Estimated by a model fitted to DFT

[ML-predicted hybrid DFT (HSE06)] monoclinic HfO₂ [#14], pair made of a substitutional B impurity at the Hf site and a substitutional Al impurity at the Hf site: binding energy (positive if they attract) (between neutral defects) = 1.5 eV
[surrogate hybrid DFT (HSE06)] cubic Y2O3 [Ia-3], Lu on Y's site next to W on Y's site (remark: shallow levels aren't counted): transition level above valence band (-1/-2) = 5.34 eV
[surrogate hybrid DFT (HSE06)] β-Si₃N₄, pair made of a substitutional S impurity at the N site and a substitutional I impurity at the N site: binding energy (positive if they attract) (between neutral defects) = 0.54 eV
[surrogate hybrid DFT (HSE06)] 4H-SiC, pair made of Be at an interstitial site and a substitutional N impurity at the C site: binding energy (positive if they attract) (N_C(+1) + Be_i(+2) → N_C–Be_i(+3)) = -1.11 eV
[ML-predicted hybrid DFT (HSE06)] zinc-blende GaAs [F-43m], C on Ga's site next to Ge on Ga's site (remark: shallow levels aren't counted): transition level above valence band (+2/0) = 0.97 eV
[ML-predicted hybrid DFT (HSE06)] diamond cubic Si [#227], pair made of Li at an interstitial site and Cl at an interstitial site: binding energy (positive if they attract) (Cl_i(+1) + Li_i(+1) → Cl_i–Li_i(+2)) = -0.04 eV
[estimated hybrid DFT (HSE06)] sinoite (Si₂N₂O), pair made of a substitutional Li impurity at the Si site and a substitutional Li impurity at the Si site: binding energy (positive if they attract) (Li_Si(0) + Li_Si(0) → Li_Si–Li_Si(0)) = 2.65 eV
[estimated hybrid DFT (HSE06)] TiO2 [P42/mnm], Zn migration by the interstitial mechanism, rutile, charge 0: migration barrier = 0.66 eV
[ML-estimated hybrid DFT (HSE06)] AlAs [#216], vacancy-mediated N diffusion on the As sublattice, zinc-blende, +3 charge state: migration barrier = 2.28 eV
[ML-estimated hybrid DFT (HSE06)] 2H-AlN, pair made of a substitutional Y impurity at the Al site and a substitutional Ag impurity at the Al site (remark: shallow levels aren't counted): transition level above valence band (+1/0) = 0.38 eV
[surrogate DFT (r2SCAN)] ZrN [Fm-3m], Pd migration by the vacancy mechanism, rock-salt, on N's site, paired with a vacancy of N: migration barrier = 3.68 eV
[ML-estimated hybrid DFT (HSE06)] zinc-blende InP [F-43m], As on In's site next to interstitial O: binding energy (positive if they attract) (Fermi level at mid-gap) = 0.32 eV